Estimates, from a fitted model

# ML-estimated longitudinal sound velocity [km·s⁻¹]; ML-estimated enthalpy of formation [eV/atom]; ML-estimated nanoindentation hardness [GPa]; ML-estimated thermal conductivity [W/(cm K)]
Na2Ca3Cr2Si4O15: 7.4 -3.01 8.9 0.0238
Ni<sub>4</sub>Sb<sub>6.58</sub>Sn<sub>5.42</sub>: 4.34 -0.23 4.38 0.289
Al1 Cr2 Se1: 4.91 -0.40 4.03 0.062
Be2Se0.15Si0.85O4 (space group R-3): 9.9 -3.01 13.6 0.116
Mg<sub>0.8</sub>Zn<sub>1.2</sub>GeO<sub>4</sub> (space group Pnma, orthorhombic): 6.1 -2.23 7.1 0.0431
In3N8 (space group P63/m): 4.67 0.46 3.89 0.081
ZrCoSb<sub>0.75</sub>Si<sub>0.25</sub>: 5.7 -0.76 9.5 0.108
Mg<sub>2</sub>Si<sub>0.39</sub>Sn<sub>0.57</sub>Ge<sub>0.03</sub>Bi<sub>0.01</sub>: 5.7 -0.26 3.96 0.0335
Zr<sub>2</sub>AlB<sub>0.62</sub>O<sub>0.38</sub>: 6.6 -1.08 9.0 0.155
SiGe<sub>0.0008</sub>B<sub>0.0142</sub>C<sub>1.017</sub>: 12.1 -0.34 28.7 1.88
Mg<sub>2</sub>Si<sub>0.49</sub>Sn<sub>0.4</sub>Ge<sub>0.1</sub>Bi<sub>0.01</sub>: 6.0 -0.26 4.25 0.0306
MnPd<sub>0.2</sub>Ag<sub>0.8</sub>As: 3.91 -0.21 2.11 0.0137
Cs2 I3 K1: 2.25 -1.76 0.157 0.0083
Cs1 Mn2 O2: 4.04 -1.72 4.01 0.0258
Ag2 Ru1 Te2: 3.31 -0.14 1.43 0.0409
Ca4 Mo1 N4 O1 (space group P2<sub>1</sub>/m, monoclinic): 6.3 -1.48 6.0 0.0347